Machine-learning estimates for possibly hypothetical materials (not first-principles results)

* AgPd₆Zn [C2/m, monoclinic], neutral Pd-site vacancy, palladium-rich environment: ML-r2SCAN meta-GGA defect formation energy 0.96 eV
* Ag₃LiS₃ [R3̄, rhombohedral], neutral Ag-site vacancy, silver-rich environment: ML-r2SCAN meta-GGA defect formation energy 0.84 eV
* AlBi₃O₄S₂ [Cc, monoclinic], neutral Al-site vacancy, aluminum-rich environment: ML-r2SCAN+rVV10 defect formation energy 8.69 eV
* Ga₂GeO₅ [Pnnm, orthorhombic], neutral O-site vacancy, oxygen-rich environment: ML-r2SCAN meta-GGA defect formation energy 3.58 eV
* Tb4N2Se3 [C2/m], neutral Se vacancy, Se-rich: ML-r2SCAN meta-GGA defect formation energy 4.53 eV
* CsFeLiS₂ [Cmme, orthorhombic], neutral Fe-site vacancy, iron-rich environment: ML-r2SCANh defect formation energy 1.22 eV
* Ca8Pt3Al12 [P2], neutral Ca vacancy, Ca-rich: ML-r2SCAN meta-GGA defect formation energy 2.01 eV
* Ca₂V₂O₇ (calcium pyrovanadate) [C2/m, monoclinic], neutral O-site vacancy, oxygen-rich environment: ML-r2SCAN meta-GGA defect formation energy 4.86 eV
* Ag₂GeSTe₂ [Cc, monoclinic], neutral S-site vacancy, sulfur-rich environment: ML-r2SCAN+rVV10 defect formation energy 1.47 eV
* SrMnSnO4 [Pmc21], neutral O vacancy, O-rich: ML-r2SCAN+U defect formation energy 4.22 eV
* CNb₂Si [P6₃/mmc, hexagonal], neutral Si-site vacancy, silicon-rich environment: ML-r2SCAN meta-GGA defect formation energy 1.50 eV
* Zn6GaCuAu6 [P63mc], neutral Zn vacancy, Zn-rich: ML-r2SCAN meta-GGA defect formation energy 0.29 eV